A fitted model's guesses for real and hypothetical materials (not calculations)

[ML-r²SCAN] Th2W3Re (space group P63/mmc, No. 194), (20-23)-oriented surface: surface energy γ = 2.39 J/m^2
[ML-r²SCAN] Ti3Fe6Bi4Ir5 (space group F-43m, No. 216), (211)-oriented surface: surface energy γ = 1.43 J/m^2
[ML-r²SCAN+rVV10] SrPbSe2 (space group I41/amd), (101) surface: surface energy γ = 0.51 J/m^2
[ML-r²SCAN] Sr2CuS3 (space group Pnma, No. 62), (110)-oriented surface: surface energy γ = 0.55 J/m^2
[ML-r²SCAN] TlHf2N3 (space group P-3m1, No. 164), (0001)-oriented surface: surface energy γ = 0.21 J/m^2
[ML-r²SCAN] ZrTiV6C8 (space group P-3m1, No. 164), (01-11)-oriented surface: surface energy γ = 1.72 J/m^2
[ML-r²SCAN] Rb3Au7 (space group Cmmm), (100) surface: surface energy γ = 0.46 J/m^2
[ML-r²SCAN] radium telluride (space group Fm-3m, No. 225), (111)-oriented surface: surface energy γ = 0.60 J/m^2
[ML-r²SCAN+D4] CoAl (space group R-3m), (10-11) surface: surface energy γ = 2.33 J/m^2
[ML-r²SCAN] Ga2AsP (space group I-42d, No. 122), (101)-oriented surface: surface energy γ = 1.06 J/m^2
[ML-r²SCAN] Y2Au4Zn5 (space group Fmmm), (100) surface: surface energy γ = 1.14 J/m^2
[ML-r²SCAN] NbLiGe (space group P4/nmm, No. 129), (112)-oriented surface: surface energy γ = 1.33 J/m^2
[ML-r²SCAN] Y8CoPd8As7 (space group F-43m), (210) surface: surface energy γ = 1.29 J/m^2
[ML-r²SCAN] leonardsenite (MgAlF5·2H2O), (110)-oriented surface: surface energy γ = 0.56 J/m^2
[ML-r²SCAN] La2Mn3Al (space group R-3m, No. 166), (01-15)-oriented surface: surface energy γ = 1.06 J/m^2
[ML-r²SCAN] Al2Hf2O7 (space group P-1, No. 2), (010)-oriented surface: surface energy γ = 1.31 J/m^2
[ML-r²SCAN] V2Ta (space group P-3m1, No. 164), (10-13)-oriented surface: surface energy γ = 2.67 J/m^2
[ML-r²SCAN] LiYGe (space group P-62m, No. 189), (11-20)-oriented surface: surface energy γ = 1.22 J/m^2
[ML-r²SCAN+rVV10] calcium selenate (space group Cmcm, No. 63), (100)-oriented surface: surface energy γ = 0.48 J/m^2
[ML-r²SCAN] Ag4Mn3B2Te9 (space group C2, No. 5), (110)-oriented surface: surface energy γ = 0.25 J/m^2
[ML-r²SCAN] Ca5Pt2ICl (space group I4/mcm, No. 140), (111)-oriented surface: surface energy γ = 0.48 J/m^2
[ML-r²SCAN] KNb3C2S2 (space group R-3m, No. 166), (0001)-oriented surface: surface energy γ = 0.59 J/m^2
[ML-r²SCAN] BaZrTeO6 (space group P312, No. 149), (0001)-oriented surface: surface energy γ = 0.76 J/m^2
[ML-r²SCAN] In6As5 (space group C2/m), (10-1) surface: surface energy γ = 0.39 J/m^2
[ML-r²SCAN] LaYPd4Si4 (space group P4/mmm, No. 123), (110)-oriented surface: surface energy γ = 1.44 J/m^2
[ML-r²SCAN] TeFeSc5 (space group P4/mmm), (112) surface: surface energy γ = 1.02 J/m^2
[ML-r²SCAN] AuNi (space group P63/mmc, No. 194), (10-10)-oriented surface: surface energy γ = 1.18 J/m^2
[ML-r²SCAN] Na3CdH5 (space group I4/mcm, No. 140), (211)-oriented surface: surface energy γ = 0.35 J/m^2
[ML-r²SCAN] HfRe2 (space group P63/mmc, No. 194), (11-21)-oriented surface: surface energy γ = 3.18 J/m^2
[ML-r²SCAN] YCrW2O8 (space group P2/c, No. 13), (010)-oriented surface: surface energy γ = 0.97 J/m^2
[ML-r²SCAN] MgLiSb2 (space group P212121), (010) surface: surface energy γ = 0.42 J/m^2
[ML-r²SCAN] TlScGeS4 (space group P21), (20-1) surface: surface energy γ = 0.21 J/m^2